Neural-network predictions for possibly hypothetical materials (not first-principles results)

Compound & Space group & Method & Permittivity at 633 nm (ε2) \\
\hline
AlZnRhNi & F-43m, #216 & ML-DFT-r2SCAN & 15.6 \\
Ti6ThY6C10 & C2/m, #12 & ML-DFT-r2SCAN & 11.7 \\